Rough figures, taken from calculations and perturbed at random

{"formula": "monoclinic HfO2", "case": "nearest-neighbour configuration of F occupying one O site and a single In atom replacing Hf", "xc": "approximate HSE06", "binding energy (positive if they attract) (Fermi level at mid-gap) [eV]": 0.55}